Estimates from a network trained on simulations for materials that may not exist

ML-r2SCAN meta-GGA run on CuV2Si2C [P4/mmm], (101) slab finished: γ_surf = 1.68 J m⁻²
ML-r2SCAN meta-GGA run on CaUB4C2 [R-3m], (10-14) surface finished: γ_surf = 1.63 J m⁻²
ML-r2SCAN meta-GGA run on ordered Hf0.5Ti0.5N [P4/mmm], (001) slab finished: γ_surf = 1.58 J m⁻²
ML-r2SCAN meta-GGA run on magnesium carbide Mg2C [Pnnm], (101) slab finished: γ_surf = 1.03 J m⁻²
ML-r2SCAN meta-GGA run on Sr2CuFeO3S [P4/nmm], (001) surface finished: γ_surf = 0.81 J m⁻²
ML-r2SCAN meta-GGA run on calcium vanadium oxide Ca2V3O8 [C2/m], (111) slab finished: γ_surf = 0.76 J m⁻²
ML-DFT (PBEsol) run on nickel tin antimonide Ni5SnSb [P4/mmm], (110) slab finished: γ_surf = 1.49 J m⁻²
ML-r²SCAN+rVV10 run on RuRhBi intermetallic [F-43m], (111) slab finished: γ_surf = 1.32 J m⁻²
ML-r2SCAN meta-GGA run on CaMg3Sn2 [C2/m], (10-1) surface finished: γ_surf = 0.61 J m⁻²
ML-r²SCAN+rVV10 run on rubidium indium oxide RbInO [C2/m], (11-1) slab finished: γ_surf = 0.38 J m⁻²
ML-r2SCAN meta-GGA run on Zr4GeC2 [Cmcm], (023) slab finished: γ_surf = 2.00 J m⁻²
ML-r2SCAN meta-GGA run on Ag2Zn(CO3)2 [C2/m], (100) slab finished: γ_surf = 0.34 J m⁻²